Estimated by a model fitted to DFT

Compound  Method  Remark  Work of separation [J/m²]
Im-3m Nb(111) deposited on Fm-3m HoN(100)  ML-estimated r2SCAN+rVV10  this method failed a lab check: work of separation  2.67
P6/mmm LaGa2(0001) deposited on Pmn21 Ag3AsS4(010)  ML-estimated r2SCAN+rVV10  this method failed a lab check: work of separation  3.06
P213 FeSi(110) deposited on Fm-3m PbS(100)  ML-estimated r2SCAN+rVV10  -  1.16
P4/mmm CoPt(101) deposited on Ia-3 Dy2O3(110)  ML-estimated r2SCAN+rVV10  this method failed a lab check: work of separation  1.41
Im-3m Mo(110) deposited on P6/mmm LaCu2(0001)  ML-estimated r2SCAN+rVV10  -  3.69
Fm-3m Ir(110) deposited on I4/mmm Ba2ZrO4(110)  ML-estimated r2SCAN+rVV10  this method failed a lab check: work of separation  1.79
Fm-3m PrH2(110) on Ia-3 La2O3(110)  ML-estimated r2SCAN+rVV10  this method failed a lab check: work of separation  1.57
Fm-3m Ir(111) deposited on Fd-3m YPt2(110)  ML-estimated r2SCAN+rVV10  -  3.91